Estimates, from a fitted model

Each compound, then its ML-estimated highest zone-center phonon frequency [THz]
NbO4Pr | 24
Rb2PdCl4 (rubidium tetrachloropalladate(II)) [P4/mmm, tetragonal] | 9.8
Ba2Pd3O8 | 19
Sm2Ge2O7 | 26
(NH4)2RbAlF6 | 76
Rb2Bi2Ti3O10 | 25
SrFe2Se3 | 8.5
NdPWO7 | 36